Surrogate-model predictions

Formula  Functional  Remark  Work of separation W_sep [J/m2]
Mg(0001) (P6_3/mmc)/GaGeTe(0001) (R-3m) stack  surrogate r2SCAN+rVV10  this method failed a lab check: work of separation  0.27